In0.875Al0.125As0.125P0.875/In0.9375Ga0.0625As0.9375Sb0.0625 heterojunction on a (001) GaSb substrate
functional: ML-HSE06+SOC
remark: this method failed a lab check
hole barrier from the first layer into the second: -0.27 eV

AlSb0.375P0.625/ZnS0.5Se0.375Te0.125 heterojunction on a (001) InP substrate
functional: ML-HSE06+SOC
remark: this method failed a lab check
hole barrier from the first layer into the second: 0.62 eV

In0.5625Ga0.4375As0.875P0.125/ZnTe0.25Se0.75 heterojunction on a (001) GaAs substrate
functional: ML-HSE06+SOC
remark: this method failed a lab check
hole barrier from the first layer into the second: 0.57 eV

CdS0.625Se0.1875Te0.1875/Ga0.875In0.125As heterojunction on a (001) InP substrate
functional: ML-HSE06+SOC
remark: this method failed a lab check
hole barrier from the first layer into the second: -0.80 eV

MgS0.75Te0.25/GaSb on GaAs(110)
functional: ML-HSE06+SOC
remark: this method failed a lab check
hole barrier from the first layer into the second: -2.30 eV

GaP0.3125As0.6875/Si heterojunction on a (001) GaAs substrate
functional: ML-HSE06+SOC
remark: this method failed a lab check
hole barrier from the first layer into the second: 0.02 eV

Ga0.6875In0.3125P/Mg0.8125Cd0.1875Se heterojunction on a (001) GaAs substrate
functional: ML-HSE06+SOC
remark: this method failed a lab check
hole barrier from the first layer into the second: 1.02 eV

Al0.5In0.5As/CdTe0.125S0.875 heterojunction on a (001) InP substrate
functional: ML-HSE06+SOC
remark: this method failed a lab check
hole barrier from the first layer into the second: 0.67 eV

ZnSe/Al0.9375Ga0.0625As0.625Sb0.375 heterojunction on a (001) AlAs0.75P0.25 substrate
functional: ML-HSE06+SOC
remark: this method failed a lab check
hole barrier from the first layer into the second: -1.22 eV

In0.25Ga0.75P0.1875Sb0.8125/GaSb0.9375As0.0625 heterojunction on a (001) InP substrate
functional: ML-HSE06+SOC
remark: this method failed a lab check
hole barrier from the first layer into the second: -0.07 eV

In0.3125Ga0.6875P/In0.5Al0.125Ga0.375P on GaAs(001)
functional: ML-HSE06+SOC
remark: this method failed a lab check
hole barrier from the first layer into the second: 0.13 eV

AlSb0.375As0.625/Ga0.4375Al0.5625As heterojunction on a (001) InP substrate
functional: ML-HSE06+SOC
remark: this method failed a lab check
hole barrier from the first layer into the second: 0.06 eV

Hg0.25Mg0.75S0.75Te0.25/Zn0.25Mg0.75Se on Zn0.75Cd0.25Se(001)
functional: ML-HSE06+SOC
remark: this method failed a lab check
hole barrier from the first layer into the second: 0.56 eV

Al0.9375In0.0625Sb/ZnTe heterojunction on a (001) GaSb substrate
functional: ML-HSE06+SOC
remark: this method failed a lab check
hole barrier from the first layer into the second: 0.42 eV

InAs0.6875P0.3125/In0.5625Al0.4375As0.6875Sb0.3125 on GaSb(001)
functional: ML-HSE06+SOC
remark: this method failed a lab check
hole barrier from the first layer into the second: -0.16 eV

In0.25Al0.75As/In0.125Al0.5625Ga0.3125Sb on InAs(001)
functional: ML-HSE06+SOC
remark: this method failed a lab check
hole barrier from the first layer into the second: -0.62 eV